| Crystal | Space group | Functional | Remark | Result |
|---|---|---|---|---|
| ScGe deposited on InP(100) | - | ML-r2SCAN | - | interface energy E_int -0.31 J/m^2 |
| LaSn₃(100)/LaCuOS(001) | - | ML-r²SCAN+rVV10 with HSE06 band edges | this method failed a lab check | Schottky barrier Φn 1.56 eV |
| amorphous 91.9SiO₂-8.1Ga₂O₃ (mol%) | - | ML-r²SCAN+rVV10 | a learned potential made the glass | formation energy per atom -2.81 eV per atom |
| MnO₄Sn | P2₁/c, no. 14 | ML-r²SCAN+U | - | valence-band hole effective mass 2.37 m0 |